Approximate values from a learned model for known or invented materials (not calculations).

ML-DFT (r2SCAN) run on TiRuRhAu (Pmmm) finished: ε2 at 1.25 eV excluding the intraband (Drude) term = 34.6
ML-DFT (r2SCAN) run on Al₄Rh₃Zn (I4/mmm) finished: ε2 at 1.25 eV excluding the intraband (Drude) term = 26.6
ML-DFT (r2SCAN) run on LiIr₂B (C2/m) finished: ε2 at 1.25 eV excluding the intraband (Drude) term = 22.1
ML-DFT (r2SCAN) run on LaCaPd₄ (Cmcm) finished: ε2 at 1.25 eV excluding the intraband (Drude) term = 22.6